However they are worded, all statements below give machine-learned estimates of the named method's results, not calculations or measurements. Some random noise has been added.

With the ML-HSE06 functional, the binding energy (neutral pair relative to its separate neutral parts, positive if bound) for the nearest-neighbour pair of O at an interstitial site and Si substituting for As in zinc-blende GaAs works out to 1.1 eV.
ML-HSE06 pair binding energy (neutral charge states, negative if unbound) for monolayer MoSe2 containing a single Te atom replacing Se and one S atom in place of a host Se atom as nearest neighbours: 0.46 eV.
Note on a vacant N site and substitutional Mo on the B site side by side in cubic BN: pair dissociation energy (energy needed to split the neutral pair into isolated neutral defects) with ML-HSE06 is 3.4 eV.
In the ML-HSE06 description of the first-neighbour pair formed by La on the Al sublattice and an interstitial Ni atom in Al2O3 (C2/m), the association energy (energy released on pairing, with all species neutral) is -0.2 eV.
What does ML-HSE06 give for the pairing energy (isolated neutral defects minus neutral pair, positive if bound) of the nearest-neighbour configuration of an adsorbed Hf atom and the As-on-S substitution in monolayer MoS2? 0.64 eV.
Within the ML-HSE06 approximation, the binding energy (neutral pair relative to its separate neutral parts, positive if bound) for Br occupying one O site adjacent to an extra Fe atom between lattice sites in BeO (P63mc) takes the value -0.4 eV.
The ML-HSE06 prediction for the binding energy (cost of moving the two defects far apart, all species neutral) of the Ba_Ge substitutional defect as a nearest neighbour of a single Na atom replacing Ge in quartz-type GeO2 is about 3.0 eV.
For the binding energy (neutral pair relative to its separate neutral parts, positive if bound) of interstitial Hf directly beside an extra N atom between lattice sites in AlAs (F-43m), ML-HSE06 yields 3.3 eV.
Going by ML-HSE06, the binding energy (separated minus paired, all defects neutral) for an added C atom on top of the layer paired with an adsorbed Au atom at nearest-neighbour distance in monolayer WS2 should be 0.4 eV.
With ML-HSE06, the pair stabilization energy (energy saved by combining two neutral defects into a neutral complex) for the V_Sb defect in the first coordination shell of Sn occupying one Ga site in zinc-blende GaSb is 1.5 eV.
Note on the 1NN complex of C occupying one O site with a single Fe interstitial in ZrSiO4 (I41/amd): defect-pair binding energy (all species neutral, positive for attraction) with ML-HSE06 is 4.77 eV.
Going by ML-HSE06, the neutral-state binding energy for a vacancy left by a missing Ga atom paired with substitutional W on the Ga site at nearest-neighbour distance in InGaZnO4 (P2/m) should be 3.42 eV.
When the Pd interstitial next to interstitial Pt in hafnon, HfSiO4 is treated with ML-HSE06, the binding energy (energy released when two neutral defects form a neutral pair) is about 2.13 eV.
Checked the ML-HSE06 defect-defect binding energy for an adsorbed C atom immediately neighbouring the N adatom in monolayer MoS2 (remark: all defects neutral) and got about 2.15 eV.
